{"formula": "Mg3Sc3Sn12Bi2As15", "sg": "P3m1", "xc": "ML-r2SCAN+rVV10", "modulus of elasticity in shear [GPa]": 29.3}
{"formula": "HfRhNiZn", "sg": "P4mm", "xc": "ML-r²SCAN", "modulus of elasticity in shear [GPa]": 49.0}
{"formula": "ordered K0.75Li0.25Si", "sg": "P2_1/m", "xc": "ML-r²SCAN", "modulus of elasticity in shear [GPa]": 9.5}
{"formula": "NaLi8Cu12Al15", "sg": "Cmmm", "xc": "ML-r²SCAN", "modulus of elasticity in shear [GPa]": 55}
{"formula": "K8Tl3Ta2O6F9", "sg": "I4mm", "xc": "ML-r²SCAN", "modulus of elasticity in shear [GPa]": 21.1}
{"formula": "Zr2Fe12SiSn2As", "sg": "P-3m1", "xc": "ML-r²SCAN", "modulus of elasticity in shear [GPa]": 60}
{"formula": "Y2MgAg2", "sg": "P321", "xc": "ML-r²SCAN", "modulus of elasticity in shear [GPa]": 16.2}
{"formula": "KBa3Ir2Te2O12", "sg": "P3m1", "xc": "ML-PBEsol", "modulus of elasticity in shear [GPa]": 52}
{"formula": "Nb2TaSi2", "sg": "Immm", "xc": "ML-r²SCAN", "modulus of elasticity in shear [GPa]": 116}
{"formula": "Ti3Rh3In2", "sg": "R3m", "xc": "ML-r²SCAN", "modulus of elasticity in shear [GPa]": 62}
{"formula": "CaBiBr5", "sg": "Pbam", "xc": "ML-r2SCAN+U", "modulus of elasticity in shear [GPa]": 6.7}
{"formula": "Sm3HoO6", "sg": "Ia-3", "xc": "ML-r²SCAN", "modulus of elasticity in shear [GPa]": 60}